ML-r2SCAN+U gives the (10-1) surface of Sr2SnSiO6 in P21/c a predicted surface band gap of 2.34 eV.
ML-r2SCAN+SOC predicts that Rb6Nb4S25 in C2/c has a valence-band spin-splitting energy of 0.00 meV.
ML-r²SCAN gives NdGa3(BiO3)4 in R32 a maximum e_33 over all directions of 2.77 C/m².
ML-r2SCAN+SOC gives ZnMn2Br6 in P-31m an E_g (r2SCAN+SOC) of 3.16 eV.
ML-r2SCAN+U+rVV10 gives CrBr2 in C2/m a splitting between the top valence band and the next same-spin band of 0.258 eV.
ML-r²SCAN predicts that Ga6AuPt in Pca2_1 has an intensity reflection coefficient at 633 nm of 67.5 %.
ML-r²SCAN predicts that Ca2GeP2 in Cmc21 has a K/μ of 1.56.
ML-r²SCAN predicts that Rb2NaSbO4 in Cmc2_1 has a real part of the refractive index of 1.638.
ML-r²SCAN gives C19H17BrO2 in P21 a maximum longitudinal g coefficient of 127 mV m/N.
ML-r²SCAN gives Ca7Eu2Ni7Ge8 in Pnma a specific heat at constant volume at 298 K of 0.363 J/g·K.
ML-r2SCAN+U shifted to the HSE06 gap gives KNi3AgSnF12 in R-3c a 589 nm absorption coefficient due to k-conserving transitions of 0.0 per μm.
ML-r2SCAN+rVV10 with HSE06 band edges predicts that F-43m CdTe(110) on Pa-3 BaP2O6(110) has an electron barrier from the substrate into the film of -2.86 eV.